Machine-learning estimates, not calculations

monoclinic gallium sesquioxide, pair made of N at the O position and interstitial Cr by ML-estimated HSE06 (remark: shallow levels aren't counted) -> transition level above valence band (+4/+2) 0.8 eV